Compound, Symmetry, Method, Remark, Result
amorphous Zr40La31Al29 oxynitride with 50% N, -, ML-r2SCAN+rVV10, a learned potential made the glass, Young's modulus 114 GPa
NiSi/AlN(10-10) Schottky junction, -, ML-r²SCAN, -, γ_int 2.19 J/m²
BeAl2O4(101) (Pnma) with a TaNi2(110) (I4/mmm) overlayer, -, ML-r2SCAN+rVV10 with HSE06 band edges, this method failed a lab check, n-type barrier height 4.04 eV
CuW3O8, "P2_1/c, #14", ML-r2SCANh, -, ε∞ 9.4
amorphous Ge28As32Se40, -, ML-r2SCAN with HSE06's shift, a learned potential made the glass; this method failed a lab check, predicted Tauc gap energy ET 1.09 eV
"In0.375Ga0.625Sb–In0.0625Al0.9375As heterointerface, pseudomorphic on AlP0.0625Sb0.9375(001)", -, ML-HSE06 with spin–orbit coupling, this method failed a lab check, conduction band offset ΔEc (positive if lower in In0.375Ga0.625Sb) 0.00 eV
MnCrSb2Se2, "P2_1, #4", ML-r²SCAN, -, predicted VBM–CBM gap 0.00 eV
Cr4Zn3N, "Cmcm, #63", ML-r²SCAN, -, modulus of rigidity (G) 85 GPa
Ta2SiB2, "Pmmn, #59", ML-r²SCAN, -, heat of formation -0.63 eV/atom
Ca-terminated CaTiO3(010) (orthorhombic perovskite type)–Pb(111) interface, -, ML-r2SCAN+rVV10, this method failed a lab check, ideal work of separation 0.52 J/m²
Ba8Rh2Pd, "C2/m, #12", ML-r²SCAN, -, plasma frequency ωp 1.76 eV
amorphous Ta0.9In0.1O2.4/MoS2 monolayer gate stack, -, ML-r2SCAN with hybrid band edges, a learned potential made the glass; this method failed a lab check, conduction band offset ΔEc (positive if lower in MoS2) 1.12 eV